La4CoAl2FeO12 in R-3
functional: ML-DFT-r2SCAN
static dielectric constant: 29.6

orthorhombic CaAlBO4 in Pmmm
functional: ML-DFT-r2SCAN
remark: without LO-TO splitting
highest zone-center phonon: 1189 cm-1

Au in the Ti matrix (T = 700 K)
functional: ML-DFT-r2SCAN
free energy of segregation to grain boundaries: -0.34 eV

tetragonal NpAsS4 in I4_1/amd
functional: ML-DFT-r2SCAN
formation energy: -0.96 eV/atom

Li3Ge3SbAs2 in P4/nmm, (101) surface
functional: ML-DFT-r2SCAN
work function: 3.96 eV

rhombohedral Co3Be2P2 in R-3m, (10-14)-oriented surface
functional: ML-RPBE
adsorption energy of H by RPBE: -0.33 eV

melt-quenched amorphous Se73Ga27
functional: ML-DFT-HSE06
remark: a learned potential made the glass
predicted gap without tail states: 1.93 eV

tetragonal HfH2(101) on top of orthorhombic As2O5(101)
functional: ML-r2SCAN+rVV10 with HSE06 band edges
remark: this method failed a lab check
electron barrier: 0.24 eV

Sr2Ca4Rh in I4/mmm
functional: ML-DFT-r2SCAN
plasma frequency: 2.54 eV

orthorhombic CaNi4O6 in Cmcm, (111)-oriented surface
functional: ML-RPBE
adsorption energy of N by RPBE: 1.48 eV

NiPt2Zn6 in Fd-3m
functional: ML-DFT-r2SCAN
bulk modulus: 146 GPa

rhombohedral Ca3CoInO6 in R-3c, T = 300 K
functional: ML-r2SCAN+U
isotopically pure lattice thermal conductivity: 6.0 W/(m K)

monoclinic SrCa2SbIBr2 in P2_1
functional: ML-r2SCAN+rVV10
bulk modulus: 23.3 GPa

cubic SrTiO3(100) on monoclinic V2O5(001)
functional: ML-r2SCAN+rVV10
remark: this method failed a lab check
work of separation: 0.60 J/m²

trigonal HfS2(0001)/orthorhombic RuAl2(001) heterostructure
functional: ML-r2SCAN+rVV10 with HSE06 band edges
valence offset (film less substrate): -1.56 eV

YB2C2 in P4/mbm
functional: ML-DFT-r2SCAN
resistivity at 300 K: 16.6 μΩ cm

monoclinic Yb2P2O7 in C2/m
functional: ML-DFT-HSE06
electronic permittivity: 2.95

tetragonal Ti2Sn2Zn in I4/mmm
functional: ML-DFT-r2SCAN
formation energy: -0.21 eV/atom

monoclinic OsO3F2 in P2_1/c
functional: ML-r2SCAN+rVV10
predicted band gap: 2.86 eV

melt-quenched amorphous Y2O3-TeO2-B2O3 (30.7 mol% Y2O3 and 12.1 mol% B2O3, balance TeO2)
functional: ML-DFT-r2SCAN
remark: a learned potential made the glass
static dielectric constant: 15.4

amorphous As33Si5S46Te16
functional: ML-r2SCAN+D3
remark: a learned potential made the glass
formation energy: -0.10 eV/atom

monoclinic Ga4Ge3SiO8N4 in P2
functional: ML-DFT-r2SCAN
electron effective mass: 0.32 m_e

monoclinic Sr3CaN2I2 in Cm
functional: ML-r2SCAN+rVV10
hole mass: 16.4 m_e

monoclinic Ti6Co2Si3Mo in Cm
functional: ML-DFT-r2SCAN
shear modulus: 82 GPa